Surrogate-model predictions

a monoclinic TaSe3(10-1)/cubic TiRu(100) junction was studied in ML-estimated r2SCAN+rVV10, where its work of separation equals 2.9 J/m².
Within ML-estimated r2SCAN+rVV10, Pm-3m LaZn(110) on F-43m TmNiSb(110) (remark: this method failed a lab check: work of separation) is found to have a work of separation of 2.1 J/m².
Within ML-estimated r2SCAN+rVV10, a tetragonal MgSiAs2(100)/orthorhombic CaH2(001) junction is found to have a work of separation of 1.5 J/m².
a cubic V3Sn(111)/trigonal SnSe2(0001) junction was studied in ML-estimated r2SCAN+rVV10 (remark: this method failed a lab check: work of separation), where its work of separation equals 3.5 J/m².
P6/mmm ZrB2(0001) on Pnma SrZrO3(001) was studied in ML-estimated r2SCAN+rVV10 (remark: this method failed a lab check: work of separation), where its work of separation equals 2.2 J/m².
Within ML-estimated r2SCAN+rVV10, HfGeO4(112) covered by Au(001) (remark: this method failed a lab check: a work of adhesion's change between two substrates) is found to have a work of separation of 1 J/m².
Within ML-estimated r2SCAN+rVV10, a hexagonal TaSi2(10-11)/tetragonal HfSiS(001) junction is found to have a work of separation of 1 J/m².
Within ML-estimated r2SCAN+rVV10, SrF2(111) covered by CuPd(110) (remark: this method failed a lab check: a work of adhesion's change between two substrates) is found to have a work of separation of 0.6 J/m².
Sr-ended SrVO3(001) covered by Li(110) was studied in ML-estimated r2SCAN+rVV10 (remark: this method has passed no lab check, and failed one on pairs that react), where its work of separation equals 0.9 J/m².
an α-Al(111)/cubic ZrRh3(100) junction was studied in ML-estimated r2SCAN+rVV10, where its work of separation equals 5.3 J/m².
Within ML-estimated r2SCAN+rVV10, a hexagonal V2AlC(0001)/orthorhombic GeSe(100) junction (remark: this method failed a lab check: work of separation) is found to have a work of separation of 2.9 J/m².
Within ML-estimated r2SCAN+rVV10, a cubic TbHg(100)/tetragonal TiAl3(112) junction is found to have a work of separation of 2.6 J/m².